Values estimated by a neural network for materials that may not exist (not first-principles results).

Formula & Symmetry & Method & Hole effective mass [m0] \\
\hline
Cs2SnI5Br & I4mm & ML-r²SCAN+rVV10 & 0.89 \\
Sr3CdO4 & Cmmm, no. 65 & ML-r²SCAN+rVV10 & 1.56 \\
MgSnAsP & Pna2_1, no. 33 & ML-r2SCAN & 0.55 \\
Ir(HF2)3 & Im-3 & ML-r²SCAN+rVV10 & 19.4 \\
SrBiO3 & R-3, no. 148 & ML-r2SCAN & 1.00 \\
GaCrF6 & R-3, no. 148 & ML-r2SCAN & 13.4 \\
LiCa2IO6 & Fm-3m & ML-r2SCAN & 2.14 \\
C14H14B2I2O12Pt & P-1 & ML-r²SCAN+rVV10 & 5.5 \\
Si12H11NO6 & P-1, no. 2 & ML-r²SCAN+rVV10 & 3.20 \\
Ba3NBr3 & Pm-3m, no. 221 & ML-r²SCAN+rVV10 & 0.75 \\
Ca2Sn7I2Cl16 & P2_1, no. 4 & ML-r²SCAN+rVV10 & 2.30 \\
Na4LaCe3S8 & R-3m & ML-r²SCAN+rVV10 & 48 \\
C12H18Br2N2O2 & P-1, no. 2 & ML-r²SCAN+rVV10 & 6.7 \\
LaGdO2Te & I4mm & ML-r2SCAN & 0.55 \\
C4H8ZnCl2N8 & P21/c & ML-r²SCAN+rVV10 & 7.6 \\
Mg3SrO4 & Cmmm & ML-r2SCAN & 1.48 \\